Estimated by a model fitted to DFT

| crystal | space group | case | functional | result |
|---|---|---|---|---|
| silicon-I | - | Ag at a substitutional site complexed with Ag at a substitutional site | estimated HSE06 hybrid DFT | Eb (energy cost of separating the pair) for Ag_{Si}[1-] + Ag_{Si}[0] -> (Ag_{Si}-Ag_{Si})[1-] 1.82 eV |
| InGaZnO4 (IGZO) | P2/m | B-for-In substitution complexed with a Lu-for-Ga substitution, compositionally ordered alloy | ML-estimated HSE06 hybrid DFT | Eb (energy cost of separating the pair) for Fermi energy at the valence band edge 0.54 eV |
| monoclinic gallium oxide | - | Ti-for-Ga substitution complexed with H at an interstitial site | estimated HSE06 hybrid DFT | Eb (energy cost of separating the pair) for Fermi energy at mid-gap -0.39 eV |
| zinc-blende InP | F-43m | B on In's site next to Sn on In's site | ML-predicted HSE06 hybrid DFT | Eb (energy cost of separating the pair) for Fermi energy at the conduction band edge -0.03 eV |
| wurtzite GaN | P63mc | In on Ga's site next to Lu on Ga's site | ML-HSE06 hybrid DFT | Eb (energy cost of separating the pair) for neutral pair from neutral constituents -0.04 eV |
| baddeleyite-type hafnium oxide | - | In-for-Hf substitution complexed with Na at an interstitial site | estimated HSE06 hybrid DFT | Eb (energy cost of separating the pair) for In_{Hf}[1-] + Na_{i}[1-] -> (In_{Hf}-Na_{i})[2-] 0.39 eV |
| ceria (CeO2) | - | Be-for-Ce substitution complexed with N at an interstitial site | estimated HSE06 hybrid DFT | Eb (energy cost of separating the pair) for neutral pair from neutral constituents 3.6 eV |
| bixbyite indium oxide | Ia-3 | Mo-for-In substitution complexed with Cl at an interstitial site | surrogate HSE06 hybrid DFT | Eb (energy cost of separating the pair) for Mo_{In}[3+] + Cl_{i}[1+] -> (Mo_{In}-Cl_{i})[4+] -0.96 eV |
| HfZrO4 | Pc | interstitial Cu next to interstitial H, an ordered alloy | ML-estimated HSE06 hybrid DFT | Eb (energy cost of separating the pair) for Cu_{i}[1-] + H_{i}[1-] -> (Cu_{i}-H_{i})[2-] 0.41 eV |
| m-zirconia | - | Li-for-Zr substitution complexed with Be at an interstitial site | ML-estimated HSE06 hybrid DFT | Eb (energy cost of separating the pair) for neutral pair from neutral constituents 7.56 eV |
| wurtzite zinc oxide | P6_3mc | Li at an interstitial site complexed with a Zn self-interstitial | surrogate HSE06 hybrid DFT | Eb (energy cost of separating the pair) for neutral pair from neutral constituents -0.32 eV |
| anatase titanium dioxide | I4_1/amd | As-for-O substitution complexed with a C-for-Ti substitution | surrogate HSE06 hybrid DFT | Eb (energy cost of separating the pair) for As_{O}[1-] + C_{Ti}[0] -> (As_{O}-C_{Ti})[1-] 1.68 eV |
| h-BN | P63/mmc | vacancy of N next to interstitial Mn | surrogate HSE06 hybrid DFT | Eb (energy cost of separating the pair) for neutral pair from neutral constituents 3.79 eV |
| hafnon (hafnium silicate) | - | In-for-Hf substitution complexed with a Sc-for-Si substitution | ML-HSE06 hybrid DFT | Eb (energy cost of separating the pair) for In_{Hf}[1-] + Sc_{Si}[1-] -> (In_{Hf}-Sc_{Si})[2-] -0.29 eV |
| cubic boron arsenide | F-43m | Cl-for-As substitution complexed with F at an interstitial site | ML-estimated HSE06 hybrid DFT | Eb (energy cost of separating the pair) for Cl_{As}[1+] + F_{i}[1-] -> (Cl_{As}-F_{i})[0] 1.35 eV |
| 2H-aluminum nitride | - | Ta-for-Al substitution complexed with H at an interstitial site | surrogate HSE06 hybrid DFT | Eb (energy cost of separating the pair) for Ta_{Al}[0] + H_{i}[1-] -> (Ta_{Al}-H_{i})[1-] 0.84 eV |
| C | Fd-3m | Al on C's site next to Au on C's site | ML-estimated HSE06 hybrid DFT | Eb (energy cost of separating the pair) for Al_{C}[1-] + Au_{C}[0] -> (Al_{C}-Au_{C})[1-] 2.65 eV |
| zinc-blende silicon carbide | - | antisite C on the Si sublattice complexed with a Pd-for-Si substitution | ML-estimated HSE06 hybrid DFT | Eb (energy cost of separating the pair) for C_{Si}[0] + Pd_{Si}[1-] -> (C_{Si}-Pd_{Si})[1-] 0.31 eV |
| fluorite calcium fluoride | - | Na-for-Ca substitution complexed with a Ti-for-Ca substitution | ML-predicted HSE06 hybrid DFT | Eb (energy cost of separating the pair) for Na_{Ca}[0] + Ti_{Ca}[2+] -> (Na_{Ca}-Ti_{Ca})[2+] 0.4 eV |
| zinc-blende GaAs | F-43m | Br on As's site next to interstitial Ni | estimated HSE06 hybrid DFT | Eb (energy cost of separating the pair) for Br_{As}[2+] + Ni_{i}[0] -> (Br_{As}-Ni_{i})[2+] 0.13 eV |
| 2H-WSe2 | P63/mmc | Ti on W's site next to interstitial K | ML-predicted HSE06 hybrid DFT | Eb (energy cost of separating the pair) for neutral pair from neutral constituents 1.76 eV |
| beta-silicon nitride | - | B-for-Si substitution complexed with a C-for-N substitution | estimated HSE06 hybrid DFT | Eb (energy cost of separating the pair) for B_{Si}[0] + C_{N}[1+] + h⁺ -> (B_{Si}-C_{N})[2+] 1.6 eV |
| α-quartz silica | P3_221 | Ga-for-Si substitution complexed with Cr at an interstitial site | ML-HSE06 hybrid DFT | Eb (energy cost of separating the pair) for Fermi energy at mid-gap 1.49 eV |
| ZrSiO4 | I41/amd | N on O's site next to W on Si's site | ML-estimated HSE06 hybrid DFT | Eb (energy cost of separating the pair) for N_{O}[0] + W_{Si}[2+] -> (N_{O}-W_{Si})[2+] 0.44 eV |
| quartz-type germanium dioxide | - | Al-for-Ge substitution complexed with Na at an interstitial site | ML-estimated HSE06 hybrid DFT | Eb (energy cost of separating the pair) for Al_{Ge}[0] + Na_{i}[1+] -> (Al_{Ge}-Na_{i})[1+] 0.32 eV |
| zinc-blende AlAs | F-43m | F on As's site next to interstitial H | ML-predicted HSE06 hybrid DFT | Eb (energy cost of separating the pair) for F_{As}[1+] + H_{i}[1-] -> (F_{As}-H_{i})[0] 1.69 eV |
| zinc-blende ZnSe | F-43m | Mg on Zn's site next to Mn on Zn's site | estimated HSE06 hybrid DFT | Eb (energy cost of separating the pair) for Mg_{Zn}[0] + Mn_{Zn}[0] -> (Mg_{Zn}-Mn_{Zn})[0] 0.11 eV |
| zinc-blende SiGe | F-43m | Br on Ge's site next to Pd on Si's site, an ordered alloy | ML-estimated HSE06 hybrid DFT | Eb (energy cost of separating the pair) for Br_{Ge}[1+] + Pd_{Si}[0] -> (Br_{Ge}-Pd_{Si})[1+] 1.88 eV |
| 2H-molybdenum disulfide | P6_3/mmc | F-for-S substitution complexed with a Re-for-Mo substitution | ML-predicted HSE06 hybrid DFT | Eb (energy cost of separating the pair) for F_{S}[0] + Re_{Mo}[1+] -> (F_{S}-Re_{Mo})[1+] -0.08 eV |
| wurtzite beryllium oxide | - | C-for-O substitution complexed with Cr at an interstitial site | ML-HSE06 hybrid DFT | Eb (energy cost of separating the pair) for C_{O}[2-] + Cr_{i}[2-] -> (C_{O}-Cr_{i})[4-] -0.86 eV |
| theta-alumina | - | I-for-O substitution complexed with a Na-for-Al substitution | estimated HSE06 hybrid DFT | Eb (energy cost of separating the pair) for I_{O}[2+] + Na_{Al}[0] -> (I_{O}-Na_{Al})[2+] 3.01 eV |
| zinc-blende gallium phosphide | F-43m | F at an interstitial site complexed with Mn at an interstitial site | ML-predicted HSE06 hybrid DFT | Eb (energy cost of separating the pair) for F_{i}[1-] + Mn_{i}[0] -> (F_{i}-Mn_{i})[1-] 0.38 eV |